Estimates from a network trained on simulations for possibly hypothetical materials (not calculations)

Formula; Space group; Case; Theory; Result
AlSi2; Cmcm; (021) surface; ML-r2SCAN+rVV10; surface energy 1.08 J/m²
PrPdSn; Pnma, orthorhombic; (2 0 1)-oriented surface; ML-RPBE; RPBE-calculated adsorption energy E_ads for OH -1.32 eV